Learned estimates of DFT results for known or invented materials.

ML-PBEsol run on trigonal Mg₃RbN₄ (P3̄m1) finished: resistivity ρ at 300 K = 54 μΩ-cm
ML-r2SCAN run on SrNi5Sb3 (Cmcm) finished: resistivity ρ at 300 K = 45 μΩ-cm
ML-r2SCAN run on hexagonal YbCsSi₄ (P6/mmm) finished: resistivity ρ at 300 K = 29 μΩ-cm
ML-r2SCAN run on tetragonal AuNaGe₃ (P4mm) finished: resistivity ρ at 300 K = 23 μΩ-cm
ML-r2SCAN run on monoclinic AuCoY₄ (Pm) finished: resistivity ρ at 300 K = 180 μΩ-cm
ML-r2SCAN run on orthorhombic VSc₄N₅ (Immm) finished: resistivity ρ at 300 K = 77 μΩ-cm
ML-r2SCAN run on orthorhombic Y₃₄Sb₉As₃Se₂₂ (Cmmm) finished: resistivity ρ at 300 K = 44 μΩ-cm
ML-r2SCAN run on trigonal Y₄Fe (P3̄c1) finished: resistivity ρ at 300 K = 136 μΩ-cm
ML-r2SCAN run on monoclinic Ir₅Mg₃B₂ (C2/m) finished: resistivity ρ at 300 K = 14 μΩ-cm
ML-r2SCAN run on tetragonal Pd₄Mg₅P₄ (I4/m) finished: resistivity ρ at 300 K = 45 μΩ-cm
ML-r2SCAN run on monoclinic CaLa₃Si₁₆Rh₂₄ (C2) finished: resistivity ρ at 300 K = 77 μΩ-cm
ML-r2SCAN run on orthorhombic La₁₀Te₇S₅ (Cccm) finished: resistivity ρ at 300 K = 80 μΩ-cm
ML-r2SCAN run on tetragonal RhCaBC (P4/nmm) finished: resistivity ρ at 300 K = 20 μΩ-cm
ML-r2SCAN run on Mg8PaZnCo2Hg2 (P3m1) finished: resistivity ρ at 300 K = 44 μΩ-cm
ML-PBEsol run on tetragonal AlFe₆Ge (P4/mmm) finished: resistivity ρ at 300 K = 22 μΩ-cm
ML-r2SCAN run on rhombohedral Ag₇CsCl₂ (R3̄m) finished: resistivity ρ at 300 K = 18 μΩ-cm
ML-r2SCAN run on LiCuGeIr6 (Amm2) finished: resistivity ρ at 300 K = 35 μΩ-cm
ML-PBEsol with spin–orbit coupling run on cubic Hf₃As₆W₁₀ (Fd3̄m) finished: resistivity ρ at 300 K = 120 μΩ-cm
ML-r2SCAN run on HoPtGe (P-62m) finished: resistivity ρ at 300 K = 45 μΩ-cm
ML-r2SCAN run on orthorhombic Pt₆Cu₅Al₉Zr₅ (Cmmm) finished: resistivity ρ at 300 K = 40 μΩ-cm
ML-r2SCAN run on YLa2In5 (I4/mmm) finished: resistivity ρ at 300 K = 32 μΩ-cm
ML-r2SCAN run on hexagonal Ni₄SbTe₃ (P6₃/mmc) finished: resistivity ρ at 300 K = 24 μΩ-cm
ML-PBEsol run on CsSr6In2AsP4 (Cmmm) finished: resistivity ρ at 300 K = 107 μΩ-cm
ML-r2SCAN run on monoclinic RhMg₅ (C2/m) finished: resistivity ρ at 300 K = 11 μΩ-cm